Machine-learning estimates, not calculations

formula	theory	work of separation [J/m²]
cubic Ti₂C(110)/α-Al(110) junction	estimated r2SCAN+rVV10	3.9
Imm2 Cu2SnTe3(101) on Pnma Pt3Ge2(001)	estimated r2SCAN+rVV10	1.2